Estimates for ideal, clean interfaces

film of tetragonal Nb<sub>5</sub>Te<sub>4</sub> (110) on cubic HoTl (100) | estimated r²SCAN+rVV10 | work of interfacial separation 1.8 J m⁻²
Pm-3m LaSn3(100) on Pm-3m Ti3AlC(100) | estimated r²SCAN+rVV10 | work of interfacial separation 2.3 J m⁻²
film of orthorhombic Ag<sub>3</sub>Sn (001) on TiSi<sub>2</sub> (111) [Fddd] | estimated r²SCAN+rVV10 | work of interfacial separation 1.5 J m⁻²
film of tetragonal MoO<sub>2</sub> (100) on orthorhombic TiGe<sub>2</sub> (111) | estimated r²SCAN+rVV10 | work of interfacial separation 1.3 J m⁻²
P4/mmm FeNi(100) on P4/mbm Mo3B2(201) | estimated r²SCAN+rVV10 | work of interfacial separation 4.5 J m⁻²
film of cubic NiSi<sub>2</sub> (110) on tetragonal Hf<sub>2</sub>Ge (112) | estimated r²SCAN+rVV10 | work of interfacial separation 3.2 J m⁻²
film of cubic Nb (110) on hexagonal CaIn<sub>2</sub>P<sub>2</sub> (0001) | estimated r²SCAN+rVV10 (remark: this method failed a lab check: work of separation) | work of interfacial separation 2.4 J m⁻²
Ag (001) in contact with Mo<sub>2</sub>C (101) | estimated r²SCAN+rVV10 (remark: this method has passed no lab check, and failed one on pairs that react) | work of separation (WoS) 2.5 J m⁻²
Fd-3m LiZn(111) on Im-3m Li(111) | estimated r²SCAN+rVV10 | work of interfacial separation 1.1 J m⁻²
film of orthorhombic Pd<sub>3</sub>Te<sub>2</sub> (021) on orthorhombic Ir<sub>2</sub>Si (001) | estimated r²SCAN+rVV10 | work of interfacial separation 2.7 J m⁻²
Zr (0001) in contact with YF<sub>3</sub> (001) | estimated r²SCAN+rVV10 (remark: this method failed a lab check: a work of adhesion's change between two substrates) | work of separation (WoS) 1.4 J m⁻²
film of cubic Al (110) on cubic Ge (111) | estimated r²SCAN+rVV10 (remark: this method failed a lab check: work of separation) | work of interfacial separation 1.7 J m⁻²
film of hexagonal Sc<sub>5</sub>Si<sub>3</sub> (0001) on cubic Mo (110) | estimated r²SCAN+rVV10 | work of interfacial separation 3.9 J m⁻²
Pnma PdSi(101) on Cmce P(010) | estimated r²SCAN+rVV10 (remark: this method failed a lab check: work of separation) | work of interfacial separation 1 J m⁻²
film of trigonal PtTe<sub>2</sub> (0001) on hexagonal CdS (10-10) | estimated r²SCAN+rVV10 (remark: this method failed a lab check: work of separation) | work of interfacial separation 0.5 J m⁻²
Im-3m Mo(100) on I4/mmm TiH2(101) | estimated r²SCAN+rVV10 | work of interfacial separation 3.6 J m⁻²